Calculated results with some random noise added

Formula; Space group; System; Functional; Remark; Result
quartz (silica); P3_221, trigonal; Al-on-Si substitution next to a B-on-Si substitution; approximate HSE06 hybrid DFT; the host may rearrange around Al_Si–B_Si(0); (-1/0) acceptor level above the valence band 1.4 eV
α-Al2O3; R-3c; N on O's site next to interstitial H; approximate HSE06 hybrid DFT; -; (-2/0) transition level above the valence band 6.68 eV
wurtzite gallium nitride; -; Li-on-Ga substitution next to a Li-on-Ga substitution; approximate HSE06 hybrid DFT; Li_Ga–Li_Ga(-4) may not be converged; (-4/-3) transition level above the valence band 2.96 eV
monoclinic ordered Hf0.5Zr0.5O2; Pc, monoclinic; W-on-Hf substitution next to an Y-on-Zr substitution, atomically ordered alloy; approximate HSE06 hybrid DFT; "some electrons of W_Hf–Y_Zr(-5) may be the host's own; some electrons of W_Hf–Y_Zr(-7) may be the host's own; W_Hf–Y_Zr(-7) may not be converged"; (-7/-5) transition level above the valence band 5.73 eV
cubic indium(III) oxide; -; N-on-O substitution next to a Ti-on-In substitution; approximate HSE06 hybrid DFT; -; (+2/+3) triple donor level above the valence band 0.99 eV
4H-silicon carbide; -; As-on-Si substitution next to a Be-on-Si substitution; approximate HSE06 hybrid DFT; at or just beyond a band edge in HSE06; (0/+1) donor level above the valence band -0.24 eV
monoclinic HfO2; P21/c; C on O's site next to a vacancy of O; approximate HSE06 hybrid DFT; C_O–v_O(+6) may not be converged; (+4/+6) transition level above the valence band 1.74 eV
zinc-blende gallium arsenide; F-43m, cubic; As on the Ga site next to a Si-on-Ga substitution; approximate HSE06 hybrid DFT; -; (+2/+3) triple donor level above the valence band 0.01 eV
β-silicon nitride; P6_3/m, hexagonal; P-on-Si substitution next to a Ti-on-Si substitution; approximate HSE06 hybrid DFT; -; (-2/0) transition level above the valence band 4.49 eV
molybdenite (molybdenum disulphide); P6_3/mmc, hexagonal; N-on-S substitution next to the S vacancy; approximate HSE06 hybrid DFT; -; (-1/0) acceptor level above the valence band 0.38 eV
cubic magnesium oxide (MgO); Fm-3m, cubic; Ga-on-Mg substitution next to a Ga-on-Mg substitution; approximate HSE06 hybrid DFT; -; (-2/0) transition level above the valence band 5.78 eV
ZB indium phosphide; -; Mg-on-In substitution next to P on the In site; approximate HSE06 hybrid DFT; -; (0/+1) donor level above the valence band 0.66 eV